Estimates for ideal, clean interfaces

ML-predicted r²SCAN+rVV10 predicts that P6₃/mmc Re(0001)/Immm Rb₂PtS₂(011) (remark: this method failed a lab check: work of separation) has an interfacial work of separation of 1 J m-2.
ML-predicted r²SCAN+rVV10 predicts that P42/mnm RuO2(110) on Fm-3m Fe3Al(100) has an interfacial work of separation of 4.2 J m-2.
ML-predicted r²SCAN+rVV10 gives I4/mcm TiSb₂(101)/P6₃/mmc Os(101̄0) an interfacial work of separation of 3.5 J m-2.
ML-predicted r²SCAN+rVV10 gives Pnma SrNbO₃(100)/P4̄2₁c Pd₄Se(100) an interfacial work of separation of 2.9 J m-2.
ML-predicted r²SCAN+rVV10 gives Pm-3m RuAl(100) on R-3m CuFeO2(01-12) (remark: this method failed a lab check: work of separation) an interfacial work of separation of 2.6 J m-2.
ML-predicted r²SCAN+rVV10 predicts that Pmmn Ag₃Sn(001)/Im3̄m V(110) has an interfacial work of separation of 3.1 J m-2.
ML-predicted r²SCAN+rVV10 gives Fm3̄m HfN(100)/F4̄3m ZnS(110) (remark: this method failed a lab check: work of separation) an interfacial work of separation of 1.2 J m-2.
ML-predicted r²SCAN+rVV10 gives F-43m ZnTe(111)B on Fm-3m Mg2Ge(111) an interfacial work of separation of 1 J m-2.